* amorphous Zn84Sn11Hf5 oxide: ML-r2SCAN+rVV10 (remark: a learned potential made the glass) volumetric mass density 6.1 g/cc
* As$_{36}$Zn$_{27}$Se$_{37}$ glass: ML-r2SCAN+rVV10 (remark: a learned potential made the glass) volumetric mass density 4.8 g/cc
* amorphous Ge11Se89: ML-r2SCAN+rVV10 (remark: a learned potential made the glass) volumetric mass density 4.2 g/cc
* Nb$_{31}$Se$_{36}$Te$_{33}$ glass: ML-r2SCAN+rVV10 (remark: a learned potential made the glass) volumetric mass density 5.4 g/cc
* 87La$_2$O$_3$-13Nb$_2$O$_5$ glass (mol%): ML-r2SCAN+rVV10 (remark: a learned potential made the glass) volumetric mass density 6.1 g/cc
* Sb$_{13}$Se$_{71}$S$_{16}$ glass: ML-r2SCAN+rVV10 (remark: a learned potential made the glass) volumetric mass density 4.2 g/cc
* 61.1In$_2$O$_3$-24.1Ga$_2$O$_3$-14.8TiO$_2$ glass (mol%): ML-r2SCAN+rVV10 (remark: a learned potential made the glass) volumetric mass density 6.3 g/cc
* Al$_{55}$B$_{45}$ glass: ML-r²SCAN (remark: a learned potential made the glass) volumetric mass density 3.4 g/cc
* Ge$_{0.94}$Al$_{0.06}$O$_{0.845}$N$_{0.75}$ glass: ML-r2SCAN+rVV10 (remark: a learned potential made the glass) volumetric mass density 4.4 g/cc
* amorphous Fe65Si35 oxide: ML-r2SCAN+rVV10 (remark: a learned potential made the glass) volumetric mass density 3.8 g/cc
* amorphous Mg76Al24 oxide: ML-r2SCAN+rVV10 (remark: a learned potential made the glass) volumetric mass density 3.0 g/cc
* As$_{75}$Ga$_6$Sn$_3$Te$_{16}$ glass: ML-r2SCAN+rVV10 (remark: a learned potential made the glass) volumetric mass density 5.1 g/cc
* 85.1ZnO-14.9B$_2$O$_3$ glass (mol%): ML-r2SCAN+rVV10 (remark: a learned potential made the glass) volumetric mass density 4.7 g/cc
* Al$_{0.52}$Zr$_{0.24}$Hf$_{0.17}$Si$_{0.07}$O$_{1.563}$N$_{0.118}$ glass: ML-r2SCAN+rVV10 (remark: a learned potential made the glass) volumetric mass density 5.0 g/cc
* Si$_{0.4}$Al$_{0.33}$Ti$_{0.27}$O$_{0.734}$N$_{0.734}$ glass: ML-r2SCAN+rVV10 (remark: a learned potential made the glass) volumetric mass density 3.3 g/cc
* Pt$_{71}$Zr$_{13}$B$_9$Fe$_7$ glass: ML-r²SCAN (remark: a learned potential made the glass) volumetric mass density 14.2 g/cc